Estimated by a model fitted to DFT

* bixbyite indium oxide (space group Ia-3), migration of the Ni interstitial, q = 0: surrogate r2SCAN meta-GGA migration barrier 0.93 eV
* C54 titanium disilicide (space group Fddd), migration of the Lu<sub>Ti</sub>–V<sub>Ti</sub> pair: ML-predicted r2SCAN meta-GGA migration barrier 4.76 eV
* 4H-silicon carbide (space group P6<sub>3</sub>mc), migration of the Ba<sub>C</sub>–V<sub>C</sub> pair, q = -2: surrogate r2SCAN meta-GGA migration barrier 4.49 eV
* monoclinic hafnium oxide, defect pair of B substituting for Hf and C substituting for O: ML-estimated HSE06 hybrid DFT (remark: shallow levels aren't counted) charge-state transition level (+1/-3) referenced to the VBM 3.73 eV
* α-alumina, defect pair of P substituting for O and the Al vacancy: ML-estimated HSE06 hybrid DFT binding energy of the complex for P<sub>O</sub>[0] + V<sub>Al</sub>[-3] → (P<sub>O</sub>–V<sub>Al</sub>)[-3] (positive means attraction) 0.91 eV
* HZO (space group Pc), defect pair of a C interstitial and a H interstitial, ordered alloy phase: estimated HSE06 hybrid DFT binding energy of the complex for neutral defects (positive means attraction) 2.33 eV
* zinc oxide, migration of the Pd interstitial, q = +3: ML-r2SCAN meta-GGA migration barrier 0.84 eV
* C (space group Fd-3m), N on C's site next to interstitial N: ML-HSE06 hybrid DFT binding energy of the complex for N<sub>C</sub>[0] + N<sub>i</sub>[-1] → (N<sub>C</sub>–N<sub>i</sub>)[-1] (positive means attraction) 2.66 eV
* wurtzite GaN (space group P63mc), Cl on N's site next to Ge on Ga's site: ML-predicted HSE06 hybrid DFT (remark: shallow levels aren't counted) charge-state transition level (+3/+1) referenced to the VBM 2.09 eV
* tetragonal SrTiO3 (space group I4/mcm), Fe on Ti's site next to Fe on Ti's site: ML-predicted HSE06 hybrid DFT binding energy of the complex for Fe<sub>Ti</sub>[-1] + Fe<sub>Ti</sub>[+1] → (Fe<sub>Ti</sub>–Fe<sub>Ti</sub>)[0] (positive means attraction) 0.18 eV
* zincblende SiGe (space group F-43m), defect pair of As substituting for Ge and Au substituting for Si, ordered alloy phase: ML-predicted HSE06 hybrid DFT (remark: shallow levels aren't counted) charge-state transition level (-1/-2) referenced to the VBM 1 eV
* cadmium telluride, defect pair of As substituting for Te and F substituting for Te: ML-HSE06 hybrid DFT (remark: shallow levels aren't counted) charge-state transition level (+2/0) referenced to the VBM 0.07 eV
* β-silicon nitride, defect pair of Ge substituting for Si and S substituting for N: estimated HSE06 hybrid DFT (remark: shallow levels aren't counted) charge-state transition level (-1/-3) under the CBM 0.22 eV
* bixbyite yttrium oxide, defect pair of an O-on-Y antisite and Ta substituting for Y: estimated HSE06 hybrid DFT (remark: shallow levels aren't counted) charge-state transition level (0/-1) referenced to the VBM 3.53 eV
* hexagonal lanthanum oxide (space group P-3m1), defect pair of the La vacancy and a Be interstitial: ML-predicted HSE06 hybrid DFT (remark: shallow levels aren't counted) charge-state transition level (+1/-1) referenced to the VBM 1.26 eV
* gallium arsenide, defect pair of Ge substituting for Ga and N substituting for As: ML-predicted HSE06 hybrid DFT (remark: shallow levels aren't counted) charge-state transition level (+1/0) referenced to the VBM 1.09 eV
* aluminum nitride, migration of the B interstitial, q = +1: ML-HSE06 hybrid DFT migration barrier 1.33 eV
* romarchite (tin monoxide), defect pair of Zn substituting for Sn and Zr substituting for Sn: surrogate HSE06 hybrid DFT (remark: shallow levels aren't counted) charge-state transition level (0/-1) referenced to the VBM 0.39 eV
* silicon, defect pair of Ca at a substitutional site and Se at a substitutional site: surrogate HSE06 hybrid DFT binding energy of the complex for Ca<sub>Si</sub>[0] + Se<sub>Si</sub>[+2] → (Ca<sub>Si</sub>–Se<sub>Si</sub>)[+2] (positive means attraction) 1.65 eV
* 2H-tungsten disulfide (space group P6<sub>3</sub>/mmc), defect pair of Se substituting for S and Si substituting for W: ML-HSE06 hybrid DFT binding energy of the complex for Se<sub>S</sub>[0] + Si<sub>W</sub>[-1] → (Se<sub>S</sub>–Si<sub>W</sub>)[-1] (positive means attraction) -0.02 eV
* rhombohedral lanthanum aluminate (space group R-3c), migration of the Cu interstitial, q = 0: estimated r2SCAN meta-GGA migration barrier 1.17 eV
* IGZO (space group P2/m), defect pair of B substituting for Zn and La substituting for In, ordered alloy phase: surrogate HSE06 hybrid DFT (remark: shallow levels aren't counted) charge-state transition level (+2/+1) under the CBM 2.88 eV
* cubic boron arsenide, defect pair of Lu substituting for B and Y substituting for B: estimated HSE06 hybrid DFT (remark: shallow levels aren't counted) charge-state transition level (+1/0) referenced to the VBM 0.06 eV
* disilicon dinitride oxide (space group Cmc2<sub>1</sub>), defect pair of Ga substituting for O and In substituting for Si: ML-estimated HSE06 hybrid DFT (remark: shallow levels aren't counted) charge-state transition level (+1/0) referenced to the VBM 2.17 eV
* zircon (ZrSiO<sub>4</sub>), defect pair of Na substituting for Zr and Se substituting for O: estimated HSE06 hybrid DFT binding energy of the complex for E<sub>F</sub> at the VBM (positive means attraction) 3.25 eV
* α-quartz silica (space group P3<sub>2</sub>21), defect pair of C substituting for O and interstitial Si: estimated HSE06 hybrid DFT binding energy of the complex for C<sub>O</sub>[0] + Si<sub>i</sub>[+2] → (C<sub>O</sub>–Si<sub>i</sub>)[+2] (positive means attraction) 3.1 eV
* zincblende zinc sulfide (space group F-43m), defect pair of a Cr interstitial and a Mn interstitial: ML-estimated HSE06 hybrid DFT binding energy of the complex for Cr<sub>i</sub>[+1] + Mn<sub>i</sub>[+2] → (Cr<sub>i</sub>–Mn<sub>i</sub>)[+3] (positive means attraction) -0.29 eV
* rocksalt titanium carbide (space group Fm-3m), migration of the Ga<sub>C</sub>–V<sub>C</sub> pair: ML-estimated r2SCAN meta-GGA migration barrier 4.68 eV
* CuAu-I ordered GaInAs<sub>2</sub>, defect pair of Ag substituting for Ga and C substituting for As, ordered alloy phase: ML-predicted HSE06 hybrid DFT (remark: shallow levels aren't counted) charge-state transition level (-1/-2) referenced to the VBM 0.39 eV
* 2H-molybdenum disulfide (space group P6<sub>3</sub>/mmc), defect pair of Cl substituting for S and a C interstitial: estimated HSE06 hybrid DFT binding energy of the complex for Cl<sub>S</sub>[+1] + C<sub>i</sub>[0] → (Cl<sub>S</sub>–C<sub>i</sub>)[+1] (positive means attraction) 0.56 eV
* tungsten, migration of the Sr<sub>W</sub>–V<sub>W</sub> pair: surrogate r2SCAN meta-GGA migration barrier 2.21 eV
* h-boron nitride (space group P6<sub>3</sub>/mmc), defect pair of Sc substituting for B and Y substituting for B: estimated HSE06 hybrid DFT (remark: shallow levels aren't counted) charge-state transition level (+2/+1) referenced to the VBM 0.15 eV